Estimates from a network trained on simulations for materials that may not exist (not first-principles results).

| formula | symmetry | system | theory | remark | result |
|---|---|---|---|---|---|
| cubic ZnTe | - | Li_Zn center | ML-DD-RSH-CAM | further charges may be stable | (−/0) acceptor level above the valence band 0.05 eV |
| Ru₂Co₃Cd₃ | P6/mmm, no. 191 | (101̄2) surface plane | ML-r2SCAN+rVV10 | - | vacuum work function 4.28 eV |
| glassy In₁₇Se₈₃ | - | - | ML-r2SCAN+rVV10 | a learned potential made the glass | density ρ 4.80 g/cm³ |
| Ag₆Ge₃Te₂Se₄S₃ | Cmc2₁, no. 36 | (100) surface plane | an ML model of the study of adsorption in HSE06+D4 (starting from r2SCAN+rVV10's structures) | - | adsorption energy E_ads of CO calculated using HSE06 with the D4 dispersion correction -0.21 eV |
| film of GaPt on hafnium oxide, with 2 O/nm² at the interface | - | - | ML-r²SCAN | a learned potential made the glass | unrelaxed work of adhesion 2.31 J m⁻² |
| gallium nitride (101̄0) contacted by Mo₈P₅ | - | - | ML-r2SCAN with HSE06 band edges | this method failed a lab check | electron injection barrier 0.86 eV |
| P4/mmm titanium aluminide (110)/F4̄3m zinc selenide (100) | - | - | ML-r2SCAN+rVV10 with HSE06 band edges | this method failed a lab check | electron injection barrier 1.20 eV |
| BAsO₄ | I4̄, no. 82 | F_O center, Δμ at the growth limit of lowest defect ΔH_f | ML-r2SCAN with HSE06 band edges | further charges may be stable | ΔH_f (E_F = E_VBM + E_g/2) 1.44 eV |
| GaFeF₆ | R3̄, no. 148 | - | ML-HSE | - | high-frequency dielectric constant ε_∞ 2.36 |
| P6̄m2 niobium nitride (101̄0)/P1̄ HZO(001) [baddeleyite (001)] | - | - | ML-r2SCAN+rVV10 with HSE06 band edges | this method failed a lab check | electron injection barrier 2.37 eV |
| Re₂PdO₈ | C2, no. 5 | (130) surface plane | ML-r²SCAN | - | E_vac − E_VBM 7.58 eV |
| Al0.3125Ga0.6875As/In0.1875Ga0.8125As on InP(001) | - | - | ML-HSE06 + spin-orbit coupling | this method failed a lab check | conduction-band offset (In₀.₁₈₇₅Ga₀.₈₁₂₅As minus Al₀.₃₁₂₅Ga₀.₆₈₇₅As) -0.40 eV |
| Fe₂Hf₄N₃ | P6₃/mmc, no. 194 | V_Fe× center, in the iron-rich limit | ML-r²SCAN | - | energy of formation 0.89 eV |
| glassy AlHfOxNy (Al:Hf = 70:30, O:N = 63:37) | - | - | ML-r2SCAN+rVV10 | a learned potential made the glass | density ρ 5.61 g/cm³ |
| glassy HfSiAlOxNy (Hf:Si:Al = 78:17:5, O:N = 50:50) | - | - | ML-r²SCAN | a learned potential made the glass | static dielectric constant ε_0 20.7 |
| Sb₁₁ReO₄₈ | P1, no. 1 | - | ML-r2SCAN+rVV10 | - | bulk modulus 47.4 GPa |